Values estimated by a neural network for possibly hypothetical materials (not simulated directly).

[ML-r2SCAN+rVV10] SrGa2Se2S2 in Cccm, no. 66: predicted VBM–CBM gap = 2.69 eV
[ML-r²SCAN] La6YIn in P4/mmm, no. 123: r2SCAN plasma frequency = 2.90 eV
[ML-r2SCAN+U and HSE06] Ba4MnTaO8 in Cmmm, no. 65: εs = 20.2
[ML-r2SCAN+rVV10] P63/mmc InGaO3(11-20) on P3121 AlAsO4(01-12) (remark: this method failed a lab check): W_sep = 1.64 J/m²
[ML-r²SCAN] SrNi3B2RuPt2 in P-3m1, no. 164: ħω_p = 3.40 eV
[ML-r²SCAN] Mg3SrMo4O16 in P1, no. 1, (111) facet: surface formation energy = 0.53 J/m²
[ML-r²SCAN] KNaSb2O6 in R-3, no. 148, (11-20) facet, from the bulk band edges: valence band maximum below the vacuum level = 7.67 eV
[ML-r²SCAN] CuTa2N3 in P63/mcm, no. 193: ΔHf = -0.89 eV per atom